Estimated by a model fitted to DFT

Formula  Space group  Case  Theory  Remark  Result
4H-SiC  -  In occupying one C site immediately neighbouring substitutional Sb on the Si site  ML-predicted HSE06  shallow levels aren't counted  transition level above valence band (+1/0) 1.17 eV
HfO2  P21/c  migration of interstitial Cd, monoclinic, charge +2  ML-predicted r2SCAN  -  migration enthalpy 2.58 eV